Estimates for ideal, clean interfaces

At the ML-predicted r2SCAN+rVV10 level, rock-salt ThP(100) on a tetragonal Ag2BaGeS4(110) substrate (remark: this method failed a lab check: work of separation) shows a work of separation of 1.1 J/m².

At the ML-predicted r2SCAN+rVV10 level, a Cd(0001) coating on corundum-structured In2O3(01−12) (remark: this method failed a lab check: a work of adhesion's change between two substrates) shows a work of separation of 1.02 J/m².

According to ML-predicted r2SCAN+rVV10, hexagonal TaB2(10-12) on a monoclinic ZrS3(001) substrate (remark: this method failed a lab check: work of separation) has a work of separation of 2.1 J/m².

At the ML-predicted r2SCAN+rVV10 level, Fm-3m Pd(111) on Im-3m Na(110) shows a work of separation of 1.97 J/m².

At the ML-predicted r2SCAN+rVV10 level, orthorhombic CsCuO(010) on a trigonal SrMg2Bi2(10-11) substrate shows a work of separation of 0.56 J/m².

At the ML-predicted r2SCAN+rVV10 level, orthorhombic VB(010) on an orthorhombic V2B3(111) substrate shows a work of separation of 4.99 J/m².

According to ML-predicted r2SCAN+rVV10, hexagonal Co(10-10) on an orthorhombic SrSn(001) substrate has a work of separation of 1.84 J/m².

According to ML-predicted r2SCAN+rVV10, rhombohedral CdCN2(01-12) on an orthorhombic Sr2PdO3(001) substrate has a work of separation of 0.74 J/m².

At the ML-predicted r2SCAN+rVV10 level, a Pt(001) coating on diamond-structured C(110) (remark: this method failed its lab check) shows a work of separation of 4.36 J/m².

According to ML-predicted r2SCAN+rVV10, cubic HfN(100) on an orthorhombic Ag2GeO3(001) substrate (remark: this method failed a lab check: work of separation) has a work of separation of 2.43 J/m².

According to ML-predicted r2SCAN+rVV10, tetragonal PaAs2(001) on a cubic CsPbBr3(100) substrate (remark: this method failed a lab check: work of separation) has a work of separation of 0.92 J/m².

According to ML-predicted r2SCAN+rVV10, an Al(111) coating on anatase-structured TiO2(101) (remark: this method failed a lab check: a work of adhesion's change between two substrates) has a work of separation of 1.01 J/m².

According to ML-predicted r2SCAN+rVV10, P6/mmm HfB2(11-20) on Immm LiC(011) (remark: this method failed a lab check: work of separation) has a work of separation of 1.95 J/m².

At the ML-predicted r2SCAN+rVV10 level, cubic HfRu(110) on a tetragonal Zr5Te4(100) substrate shows a work of separation of 1.67 J/m².

At the ML-predicted r2SCAN+rVV10 level, cubic ThN(111) on an orthorhombic Pd7Se4(110) substrate shows a work of separation of 3.62 J/m².

At the ML-predicted r2SCAN+rVV10 level, orthorhombic HfSi(001) on a tetragonal ZrO2(001) substrate (remark: this method failed a lab check: work of separation) shows a work of separation of 1.97 J/m².

At the ML-predicted r2SCAN+rVV10 level, cubic FeRh(100) on a rhombohedral LaAlO3(10-14) substrate (remark: this method failed a lab check: work of separation) shows a work of separation of 1.71 J/m².

According to ML-predicted r2SCAN+rVV10, L12 HfIr3(100) on a cubic SrTiO3(100) substrate (remark: this method failed a lab check: work of separation) has a work of separation of 3.24 J/m².

According to ML-predicted r2SCAN+rVV10, monoclinic NbSb2(001) on a tetragonal PdHg(101) substrate has a work of separation of 2.21 J/m².

According to ML-predicted r2SCAN+rVV10, CsCl-type YbPd(110) on a tetragonal WSi2(101) substrate has a work of separation of 2.7 J/m².

According to ML-predicted r2SCAN+rVV10, orthorhombic Pd2B(010) on a hexagonal NbSi2(10-10) substrate has a work of separation of 3.59 J/m².

According to ML-predicted r2SCAN+rVV10, cubic CoSi2(110) on an orthorhombic W2C(010) substrate has a work of separation of 4.23 J/m².

According to ML-predicted r2SCAN+rVV10, cubic NiMnSb(100) on a hexagonal Ti(0001) substrate has a work of separation of 4.11 J/m².

According to ML-predicted r2SCAN+rVV10, hexagonal TaB2(0001) on a cubic PdCu3(110) substrate has a work of separation of 4.22 J/m².